Surrogate-model predictions

With surrogate HSE06, we obtain for the Al_Hf-Sr_Hf complex in m-HfO2 a binding energy (positive if they attract) (Fermi level at mid-gap) of 0.22 eV.